Rough figures, taken from calculations and perturbed at random

approximate r2SCAN run on Al2O3 [R-3c], +2 state of interstitially diffusing Ca, corundum finished: rate-limiting migration barrier (in all three dimensions) = 3.25 eV
approximate HSE06 run on GaAs [F-43m], -2 state of Ga-site Ge with an adjacent Ga vacancy, zinc-blende finished: migration barrier (in all three dimensions) = 2.85 eV
approximate r2SCAN run on HfO2 [Pca21], interstitial K in charge state +1, polar orthorhombic finished: migration barrier (along [1 0 0]) = 1.55 eV
approximate r2SCAN run on ZrO2, mobile interstitial Al, q = +3, tetragonal (remark: 1 of the search's elastic bands or relaxations gave no result, which could hide a lower path; The r2SCAN search in 96 sites also met a path whose top is at only about 2.1 eV) finished: kinetic barrier to long-range diffusion (within the (0 0 1) plane) = 3.71 eV
approximate HSE06 run on BN [F-43m], S migration by the interstitial mechanism, zinc-blende, charge 0 finished: energy barrier for diffusion (excluding formation) (in all three dimensions) = 4.79 eV
approximate r2SCAN run on bcc Mo, Pd on Mo moving with a neighbouring V_Mo finished: kinetic barrier to long-range diffusion (in all three dimensions) = 1.4 eV